amorphous 34.2Nb2O5-65.8WO3 (mol%) was studied in ML-r2SCAN+rVV10 (remark: a learned potential made the glass), where its formation energy equals -2.46 eV/atom.
a-Ge35In27Sb10Te28 was studied in ML-r2SCAN+rVV10 (remark: a learned potential made the glass), where its formation energy equals -0.03 eV/atom.
amorphous 52BaO-41SiO2-7GeO2 (mol%) was studied in ML-r2SCAN+rVV10 (remark: a learned potential made the glass), where its formation energy equals -3.09 eV/atom.
Within ML-r2SCAN+rVV10, amorphous Al68B32 oxynitride with 89% N (remark: a learned potential made the glass) is found to have a formation energy of -1.44 eV/atom.